crystal; space group; theory; hole mass parallel to the c-axis [mₑ]
NdCr3Cl12; P3121; ML-r2SCAN+rVV10; 16
Al2SiSn2O9; P-1; ML-r2SCAN; 2.7
K3Lu3RhO8; R-3m; ML-r2SCAN; 13
Cs4CaAgF8; Cmce; ML-r2SCAN; 4
TmAg3Se3; R-3; ML-r2SCAN; 0.9
CsCl3; Pnma; ML-r2SCAN+rVV10; 6
NaGaW2O8; P2/c; ML-r2SCAN+U; 5
Sr2In2O5; Pnma; ML-r2SCAN; 0.9
YbBi2O4F; P4/mmm; ML-r2SCAN; 5
BaGeIO6; P312; ML-r2SCAN; 19
Ba8TeSe4S3; P4/mmm; ML-r2SCAN+rVV10; 1.5
NaCdAlF6; P-31c; ML-r2SCAN; 14
Rb2NiBr5; I4mm; ML-r2SCAN+U+rVV10; 2.2
Ba2YGaS5; Cmc21; ML-r2SCAN+rVV10; 3
MgCdSe2; Pna21; ML-r2SCAN; 1.7
AcSF; P21/c; ML-r2SCAN+rVV10; 1.0